compound	symmetry	case	method	remark	result
interface between PtTc and HfO2	-	-	ML-r²SCAN	a learned potential made the glass; this method failed a lab check	effective work function (EWF) 4.58 eV
(001)-oriented Au2 Pt1 W1 surface	Pmmn, no. 59	-	ML-r²SCAN	-	work function 5.06 eV
SrZrO2(OH)2	Cc	-	ML-HSE06	-	estimated energy gap 5.84 eV
two-layer PtSe slab	-	-	ML-r2SCAN+rVV10	this method failed a lab check	energy per unit area required to separate the layers 0.582 J m⁻²
AlGaP (Al fraction 0.375)–AlP heterointerface on a (110) AlAs0.125P0.875 substrate	-	-	ML-HSE06 with spin–orbit coupling	this method failed a lab check	conduction band offset of the second layer with respect to the first layer -0.38 eV
Mg7Mo8O30(O2)	C2	-	ML-r2SCAN+U	-	shear modulus μ 29.3 GPa
HfNbYC	P63mc	-	ML-PBEsol	-	estimated energy gap 0.00 eV
Ag1 Ba1 Tb1 Te3	Cmcm, no. 63	interstitial silver (Ag_i) diffusion, ion charge: 1, path: the easiest	ML-r2SCAN+rVV10 on a learned potential's paths	-	diffusion barrier 0.74 eV
(11-3)-oriented Ce1 O6 Y2 Zn1 surface	P21/c, no. 14	from the bulk band edges	ML-r2SCAN+U	-	valence band maximum below the vacuum level 6.09 eV
Br1 O1 Tm1	P4/nmm, no. 129	-	ML-HSE06	4f levels left out	estimated energy gap 5.68 eV
crystalline Hf3MoN4 on amorphous SiO2	-	-	ML-r²SCAN	a learned potential made the glass; this method failed a lab check	effective work function (EWF) 4.76 eV
melt-quenched amorphous Co55C24H21 (at.%, 1.921 g/cc)	-	-	ML-r2SCAN+rVV10	a learned potential made the glass	Young's modulus E 150 GPa
Ba2 Pd1 Zn7	P4mm, no. 99	-	ML-r²SCAN	-	estimated energy gap 0.00 eV
LuY9Sn2	P4/mmm	-	ML-r²SCAN	-	plasma frequency 2.07 eV
AlAsP (P fraction 0.125)–Al0.5625Ga0.4375As0.875Sb0.125 heterointerface on a (001) InP substrate	-	-	ML-HSE06 with spin–orbit coupling	this method failed a lab check	conduction band offset of the second layer with respect to the first layer 0.23 eV
amorphous W65Ge16Fe13Si6 oxide	-	-	ML-r2SCAN+rVV10	a learned potential made the glass	Young's modulus E 40.2 GPa
Cu7 In5 Li1 Si1	Fm-3m, no. 225	-	ML-PBEsol	-	resistivity ρ at 300 K 8.8 μΩ·cm
melt-quenched amorphous HfO2–ZrO2–P2O5 (55.9 mol% HfO2, 36.6 mol% ZrO2, 7.5 mol% P2O5)	-	-	ML-r2SCAN+rVV10	a learned potential made the glass	mass density 6.99 g/cm^3
(0001)-oriented Al1 Ni3 Pt1 Si4 Ti3 surface	R3m, no. 160	-	ML-r²SCAN	-	ΔE_S* (r2SCAN) -1.53 eV
loellingite FeAs2(101)/cubic Rb2PtCl6(111) interface	-	-	ML-r2SCAN+rVV10 with HSE06 band edges	-	valence band offset of the film with respect to the substrate 1.77 eV
Mg3 Ta2 Zr3	P63/mcm, no. 193	-	ML-r²SCAN	-	shear modulus μ 38.6 GPa
interface between crystalline IrRu and ZrO2	-	-	ML-r²SCAN	a learned potential made the glass; this method failed a lab check	effective work function (EWF) 4.76 eV
Mg1 Na1 O4 P1	P-4m2, no. 115	-	ML-HSE06	-	estimated energy gap 6.33 eV
amorphous P2O5 on AlGaAs2	-	-	ML-r2SCAN with hybrid band edges	a learned potential made the glass; this method failed a lab check	electron barrier height 3.02 eV